Output of a DFT surrogate for materials that may not exist:

interface of LaScO3 with SrZrxHf1−xO3 (x = 0.75), strained to SrTiO3 (001) by an ML model of a dielectric-dependent hybrid + SOC (remark: this method failed a lab check) => hole barrier from the first layer into the second 0.56 eV